orthorhombic SnCd3O [Imma, No. 74], neutral Cd vacancy (VCd), cadmium-rich environment by ML-r²SCAN -> change of net moment 0.00 μB
ZnNiGe4 [P4/mmm], neutral Ni vacancy, Ni-rich by ML-r²SCAN -> change of net moment 0.00 μB
rhombohedral AlB9N [R-3m, No. 166], neutral B vacancy (VB), boron-rich environment by ML-r²SCAN -> change of net moment 0.98 μB
tetragonal Ca3Ta [I4/mmm, No. 139], neutral Ca vacancy (VCa), calcium-rich environment by ML-r²SCAN -> change of net moment 0.02 μB